Predictions of a model fitted to DFT (not simulated directly):

Q: What does ML-r²SCAN give for Ca2Al2O5 (Ima2) (at 300 K)?
A: The percentage share of four-phonon interactions in the scattering of heat-conducting phonons is 10.0.

Q: What does ML-r²SCAN give for Ag2Cu2HfS4 (I-42m) (at 300 K)?
A: The percentage share of four-phonon interactions in the scattering of heat-conducting phonons is 32.4.

Q: What does ML-r²SCAN give for Ca2Nb2O7 (P21) (at 300 K)?
A: The percentage share of four-phonon interactions in the scattering of heat-conducting phonons is 9.8.

Q: What does ML-r2SCAN+rVV10 give for AsTe2Tl (R3m) (T/K = 300)?
A: The percentage share of four-phonon interactions in the scattering of heat-conducting phonons is 15.7.

Task: estimate the ML-r²SCAN result for Ag2MgSnSe4 (I-4) (at 300 K).
Answer: percentage share of four-phonon interactions in the scattering of heat-conducting phonons 38.1

Q: What does ML-r2SCAN+rVV10 give for ordered Si0.8Ge1.2Te3 (I41md) (T/K = 300)?
A: The percentage share of four-phonon interactions in the scattering of heat-conducting phonons is 11.1.

Task: estimate the ML-r²SCAN result for As12CuLaS9Se3Sr (Pm) (T/K = 300).
Answer: percentage share of four-phonon interactions in the scattering of heat-conducting phonons 14.3

Q: What does ML-r2SCAN+rVV10 give for BiI12K3Sb2 (C2/m) (T/K = 300)?
A: The percentage share of four-phonon interactions in the scattering of heat-conducting phonons is 16.5.

Task: estimate the ML-r²SCAN result for O6RuSi2 (P21/c) (T/K = 300).
Answer: percentage share of four-phonon interactions in the scattering of heat-conducting phonons 8.7

Task: estimate the ML-r²SCAN result for EuGeO4Rb (Pnma) (T/K = 300).
Answer: percentage share of four-phonon interactions in the scattering of heat-conducting phonons 9.0

Q: What does ML-r²SCAN give for AlMg2O6Sb (C2/m) (T/K = 300)?
A: The percentage share of four-phonon interactions in the scattering of heat-conducting phonons is 4.33.

Q: What does ML-r²SCAN give for Bi5GaSi6O21 (C2) (at 300 K)?
A: The percentage share of four-phonon interactions in the scattering of heat-conducting phonons is 19.1.

Q: What does ML-r²SCAN give for KAlVAg3O6 (Pm) (at 300 K)?
A: The percentage share of four-phonon interactions in the scattering of heat-conducting phonons is 25.1.

Q: What does ML-r2SCAN+rVV10 give for CdCl2 (I-42d) (T/K = 300)?
A: The percentage share of four-phonon interactions in the scattering of heat-conducting phonons is 27.5.

Q: What does ML-r2SCAN+U give for Cs3CaW2F12 (C2/c) (at 300 K)?
A: The percentage share of four-phonon interactions in the scattering of heat-conducting phonons is 20.0.

Task: estimate the ML-r2SCAN+U result for Ba2Cr3O8 (P-1) (at 300 K).
Answer: percentage share of four-phonon interactions in the scattering of heat-conducting phonons 5.06